Estimated by a model fitted to DFT

surrogate r2SCAN+rVV10 gives β-gallia-structured Ga2O3(010) covered by Nb(110) (remark: this method failed a lab check: a work of adhesion's change between two substrates) a separation work of 3.4 J/m2.